A fitted model's guesses for real and hypothetical materials (not calculations).

crystal  space group  functional  CBM effective mass [mₑ]
monoclinic Pd2Ca3O6  C2/c  ML-r²SCAN  3.6
Gd2Ni2O7  C2/c  ML-r2SCAN+U  1.44
CsYZnSe3  Cmcm  ML-r2SCAN+rVV10  0.62
monoclinic InTlGdRbO4  Cm  ML-r²SCAN  0.56
RbNpO4  Cmmm  ML-r²SCAN  9.0
rhombohedral PtF2  R-3m  ML-r2SCAN+rVV10  1.65
tetragonal Mn2MgF6  P42/mnm  ML-r2SCAN+U  0.54
Na2BiTaO6  P21/c  ML-r2SCAN+rVV10  0.55
cubic IrLuBe2O6  Fm-3m  ML-r²SCAN  3.4
monoclinic Bi2Se2S  P21/m  ML-r2SCAN+rVV10  0.30
monoclinic CuSe2O6  Cc  ML-r²SCAN  10.0
trigonal Zn3CdSe4  P3m1  ML-r2SCAN, without spin-orbit coupling, over all directions  0.127
Rb3Na3SnGe2F18  I-4  ML-r²SCAN  0.81
triclinic Bi3Ga2Sc5O15  P-1  ML-r²SCAN  1.03
Na(H2)(SH)  Pmc21  ML-r2SCAN+rVV10  0.72
monoclinic C12H9N2O5PFe  P21/m  ML-r2SCAN+rVV10  5.6
monoclinic In9Li3As4P2S6  P21/c  ML-r2SCAN+rVV10  0.145
tetragonal V2Cu2BaTe8  I41/acd  ML-r2SCAN+U  1.89
rhombohedral ScLaC2S4  R-3  ML-r2SCAN+U  1.73
monoclinic ZrP3O9  Cc  ML-r2SCAN+U  6.7
Sr4Li3La4CuSe12  P-1  ML-r2SCAN+rVV10  0.75
triclinic C24H26Cd2N4O10  P-1  ML-r2SCAN+rVV10  9.3
Li3Al(AcO3)2  P-1  ML-r²SCAN  0.63
C15H16FeO2  P21  ML-r2SCAN+rVV10  8.7